Estimates for ideal, clean interfaces

formula & method & work per unit area to separate the interface into two free surfaces [J/m²] \\
\hline
hexagonal Re(10$\bar{1}$1)/3C-Ag(111) & ML-r²SCAN+rVV10 & 3.44 \\